{"formula": "Ca2CoF6", "sg": "P2_1/c", "xc": "ML-r2SCAN+U+rVV10 shifted to the HSE06 gap", "Δn(589 nm)": 0.018}
{"formula": "LiZrAsS4", "sg": "Imma", "xc": "ML-r2SCAN shifted to the HSE06 gap", "Δn(589 nm)": 0.5}
{"formula": "Na3TaO4", "sg": "Pmn2_1", "xc": "ML-r2SCAN shifted to the HSE06 gap", "Δn(589 nm)": 0.009}
{"formula": "BiSbO3", "sg": "P4mm", "xc": "ML-r2SCAN shifted to the HSE06 gap", "Δn(589 nm)": 0.15}